All values below are estimates from a machine-learned model of what the named method would give, not calculations or measurements. Some random noise has been added.

With surrogate r2SCAN+rVV10, the relaxed work of separation (cost per unit area of detaching the film, with the impurity on the more favourable face) for Bi(0001) on Ta2Si(101) (CuAl2 type) with F at a coverage of 1.29 ML between them (remark: this method has passed no lab check, and failed one on pairs that react) is 0.44 J m⁻².
For Rh(111)/SrHfO3(001) (orthorhombic perovskite type) with B at an areal density of 10.6 nm^-2 between film and substrate (remark: not checked against measurements), the relaxed separation energy per unit area at the surrogate r²SCAN level of theory is about 2.2 J m⁻².
In surrogate r²SCAN, the relaxed separation energy per unit area associated with a film of Pt(001) on HfSiO4(100) (zircon type) with B at a dose of 1.4e15 cm^-2 at the interface (remark: not checked against measurements) is about 1.1 J m⁻².
In the surrogate r2SCAN+rVV10 description of HfO2(001) (tetragonal zirconia structure) coated with Mo(110), with 4.7 O atoms per square nanometre at the boundary (remark: this method failed a lab check: a work of adhesion's change between two substrates), the work of separation (relaxed separated slabs minus the joined interface, per unit area, with the impurity on its preferred side) is 2.3 J m⁻².
According to surrogate r2SCAN+rVV10, the relaxed film-substrate work of separation for an overlayer of Cu(001) on V-terminated V2AlC(0001) (211 MAX type) with an amount of B equivalent to 0.62 ML at the buried interface (remark: this method has passed no lab check, and failed one on pairs that react) equals about 4.4 J m⁻².
